Estimates, from a fitted model

ML-estimated E_g [electron volts]:
NaIn0.5Ga0.5SnS4: 2.65
Cs2SnI0.25Cl5.75: 4.01
Te0.2Se0.8: 1.44
Cs2CuBr1.7Cl2.3: 1.95
In2Ba0.76Sr0.24O2: 1.48
Ba2GaBTe5: 1.23
Rh0.04Mn1.96FeF6: 6.34
CaAl1.8Ga0.2Se4: 3.63